Estimated by a model fitted to DFT

| Formula | Theory | Remark | Ideal work of separation [J/m^2] |
|---|---|---|---|
| CsCl-type HoHg(110)/tetragonal K<sub>2</sub>PdCl<sub>4</sub>(001) stack | ML-predicted r2SCAN+rVV10 | this method failed a lab check: work of separation | 1.59 |
| spinel ZnCr<sub>2</sub>O<sub>4</sub>(100)/tetragonal AgLaOS(001) stack | ML-predicted r2SCAN+rVV10 | - | 1.66 |